Pnma SrNdAgS3 has an ML-estimated hardness of approximately 2.4 gigapascals.